Surrogate-model predictions

[ML-r2SCAN+rVV10] Pm-3m BaSnO3(100) on F-43m InP(110): ideal work of separation = 1.07 J m⁻²
[ML-r2SCAN+rVV10] Fm-3m PtIn2(110) on P63/mmc C(0001): ideal work of separation = 0.34 J m⁻²
[ML-r2SCAN+rVV10] Os(0001)–zircon-structured ScPO4(100) interface (remark: this method failed a lab check: a work of adhesion's change between two substrates): ideal work of separation = 0.72 J m⁻²
[ML-r2SCAN+rVV10] P4/mbm Nb3B2(100) on I41/amd YPO4(100) (remark: this method failed a lab check: work of separation): ideal work of separation = 1.77 J m⁻²
[ML-r2SCAN+rVV10] P212121 As2O5(100) on I41/a BaMoO4(001): ideal work of separation = 0.67 J m⁻²
[ML-r2SCAN+rVV10] orthorhombic Pd7Se4(110) on top of trigonal TiSe2(0001): ideal work of separation = 0.87 J m⁻²
[ML-r2SCAN+rVV10] Pnma SnS(100) on I4/mmm Ca4As2O(101): ideal work of separation = 0.77 J m⁻²
[ML-r2SCAN+rVV10] P4/nmm NdSF(001) on P63mc InN(10-10): ideal work of separation = 0.99 J m⁻²
[ML-r2SCAN+rVV10] tetragonal TiAlN2(001) [rock salt (100)] on top of orthorhombic GeSe(100) (remark: this method failed a lab check: work of separation): ideal work of separation = 1.33 J m⁻²
[ML-r2SCAN+rVV10] hexagonal HfB2(0001) on top of AuCu3-type TmIn3(100): ideal work of separation = 3.51 J m⁻²
[ML-r2SCAN+rVV10] hexagonal YB2(10-11) on top of cubic NaF(100) (remark: this method failed a lab check: work of separation): ideal work of separation = 0.72 J m⁻²
[ML-r2SCAN+rVV10] Pn-3m Cu2O(111) on Pnma LaYO3(110): ideal work of separation = 1.37 J m⁻²
[ML-r2SCAN+rVV10] tetragonal TiGa3(112) on top of orthorhombic YSi(001): ideal work of separation = 2.08 J m⁻²
[ML-r2SCAN+rVV10] cubic ZrMo2(111) on top of hexagonal TaSi2(0001): ideal work of separation = 5.18 J m⁻²
[ML-r2SCAN+rVV10] monoclinic Nb2Se3(10-1) on top of cubic CaO(100) (remark: this method failed a lab check: work of separation): ideal work of separation = 0.55 J m⁻²
[ML-r2SCAN+rVV10] R-3m Pt3Te4(0001) on P6/mmm MgB2(10-10): ideal work of separation = 1.35 J m⁻²